# Output of a DFT surrogate for known or invented materials

[ML-r2SCAN with HSE06 band edges] HfNi2Ga/β-Ga2O3 (001) interface (remark: this method failed a lab check): electron barrier = 0.04 eV
[ML-r2SCAN with HSE06 band edges] AuSn/Ga2AsSb (001) interface (remark: this method failed a lab check): electron barrier = 0.20 eV
[ML-r2SCAN with HSE06 band edges] HfMo2/BP (001) interface (remark: this method failed a lab check): electron barrier = 0.94 eV
[ML-r2SCAN with HSE06 band edges] ZrRu2/ZnSe (001) interface (remark: this method failed a lab check): electron barrier = 1.06 eV
[ML-r2SCAN with HSE06 band edges] ZrOs on Si(111) (remark: this method failed a lab check): electron barrier = 0.29 eV
[ML-r2SCAN with HSE06 band edges] V2AlC/Si (111) interface (remark: this method failed a lab check): electron barrier = 0.40 eV
[ML-r2SCAN with HSE06 band edges] ZrZn2 on H-terminated diamond(111) (remark: this method failed a lab check): electron barrier = 4.72 eV
[ML-r2SCAN with HSE06 band edges] HfMo2/ZnO (0001) interface (remark: this method failed a lab check): electron barrier = -0.28 eV
[ML-r2SCAN with HSE06 band edges] AuSn on Ge(110) (remark: this method failed a lab check): electron barrier = 0.68 eV
[ML-r2SCAN with HSE06 band edges] ErAu/ZnSe (001) interface (remark: this method failed a lab check; 4f levels left out): electron barrier = 0.43 eV
[ML-r2SCAN with HSE06 band edges] TiIr3/InGaAs2 (110) interface (remark: this method failed a lab check): electron barrier = -0.09 eV
[ML-r2SCAN with HSE06 band edges] ZrB12 on Si(001) (remark: this method failed a lab check): electron barrier = 0.36 eV
[ML-r2SCAN with HSE06 band edges] V2AlC/4H-SiC (000-1) interface (remark: this method failed a lab check): electron barrier = 0.69 eV
[ML-r2SCAN with HSE06 band edges] Mo2B/Ga2AsP (110) interface (remark: this method failed a lab check): electron barrier = 0.90 eV
[ML-r2SCAN with HSE06 band edges] ScZn/Cd2SeTe (110) interface (remark: this method failed a lab check): electron barrier = -0.34 eV
[ML-r2SCAN with HSE06 band edges] Nb5Si3 on c-BN(001) (remark: this method failed a lab check): electron barrier = 3.18 eV